Estimated by a model fitted to DFT

a film of P-3m1 Ta2C (10-10) on Pnma Nb2C (201) was studied in estimated r²SCAN+rVV10, where its ideal work of separation (W_sep) equals 6.22 J/m².

a film of Pm-3m MgAg (100) on Ibam Ba2ZnAs2 (010) was studied in estimated r²SCAN+rVV10 (remark: this method failed a lab check: work of separation), where its ideal work of separation (W_sep) equals 0.92 J/m².

R3m NiS(02-21) on F-43m GaP(110) was studied in estimated r²SCAN+rVV10 (remark: this method failed a lab check: work of separation), where its ideal work of separation (W_sep) equals 1.03 J/m².

a film of P6_222 NbSi2 (10-11) on Cmc2_1 Si2N2O (110) was studied in estimated r²SCAN+rVV10 (remark: this method failed a lab check: work of separation), where its ideal work of separation (W_sep) equals 1.87 J/m².

Within estimated r²SCAN+rVV10, a film of Pm-3m ThTe (110) on Pm-3m YAg (100) is found to have an ideal work of separation (W_sep) of 1.67 J/m².

a film of P6_3/mmc Pr (0001) on P-3m1 Pd3P2S8 (0001) was studied in estimated r²SCAN+rVV10 (remark: this method failed a lab check: work of separation), where its ideal work of separation (W_sep) equals 2.13 J/m².

Within estimated r²SCAN+rVV10, the Al2O3 (01−12) (corundum structure)/Rh (001) interface (remark: this method failed a lab check: a work of adhesion's change between two substrates) is found to have a separation work of 1.8 J/m².

Within estimated r²SCAN+rVV10, a film of Pm-3m SrTl (100) on Pm-3m CsAu (110) (remark: this method failed a lab check: work of separation) is found to have an ideal work of separation (W_sep) of 0.77 J/m².

F-43m InSb(100) on Cmc21 Ag2GeS3(110) was studied in estimated r²SCAN+rVV10, where its ideal work of separation (W_sep) equals 0.87 J/m².

Within estimated r²SCAN+rVV10, a film of Pbcn V2C (010) on R-3 ZnGeO3 (0001) (remark: this method failed a lab check: work of separation) is found to have an ideal work of separation (W_sep) of 1.97 J/m².

Within estimated r²SCAN+rVV10, a film of Fm-3m Au (111) on Pm-3m SrMg (111) is found to have an ideal work of separation (W_sep) of 2.52 J/m².

a film of R-3m SrSn2As2 (0001) on Fm-3m DyH2 (110) was studied in estimated r²SCAN+rVV10, where its ideal work of separation (W_sep) equals 0.78 J/m².

the ScN (001) (rock salt structure)/Sr (001) interface was studied in estimated r²SCAN+rVV10 (remark: this method failed its lab check), where its separation work equals 0.76 J/m².

Within estimated r²SCAN+rVV10, a film of Fdd2 Ag2O3 (110) on Cmm2 V2MoO8 (010) is found to have an ideal work of separation (W_sep) of 1.49 J/m².

Within estimated r²SCAN+rVV10, the ScN (001) (rock salt structure)/Li (110) interface (remark: this method failed its lab check) is found to have a separation work of 1.14 J/m².

Within estimated r²SCAN+rVV10, P63/mmc AuSn(10-10) on Pnma Cr3C(010) is found to have an ideal work of separation (W_sep) of 3.41 J/m².

Fm-3m Ni(111) on P63/mmc Tc(10-11) was studied in estimated r²SCAN+rVV10, where its ideal work of separation (W_sep) equals 5.23 J/m².

the Ta2C (01−11) (anti-CdI2 structure)/Cu (111) interface was studied in estimated r²SCAN+rVV10 (remark: this method has passed no lab check, and failed one on pairs that react), where its separation work equals 3.34 J/m².

P63mc InN(11-20) on Fddd Sc2Te3(001) was studied in estimated r²SCAN+rVV10, where its ideal work of separation (W_sep) equals 0.8 J/m².

a film of P6_3/mmc AlTi4N3 (0001) on Fm-3m Ni (110) was studied in estimated r²SCAN+rVV10, where its ideal work of separation (W_sep) equals 5.65 J/m².

a film of R3m NiS (11-20) on I4/mmm XeF2 (101) was studied in estimated r²SCAN+rVV10 (remark: this method failed a lab check: work of separation), where its ideal work of separation (W_sep) equals 0.3 J/m².

a film of Ibam SiS2 (010) on P4/nmm CaHI (001) was studied in estimated r²SCAN+rVV10, where its ideal work of separation (W_sep) equals 0.24 J/m².

a film of P-3m1 MgBe2N2 (0001) on P6_3/mmc MoTe2 (0001) was studied in estimated r²SCAN+rVV10, where its ideal work of separation (W_sep) equals 0.35 J/m².

Within estimated r²SCAN+rVV10, Pm-3m TmTl(100) on R-3m Bi2Te3(0001) (remark: this method failed a lab check: work of separation) is found to have an ideal work of separation (W_sep) of 2.15 J/m².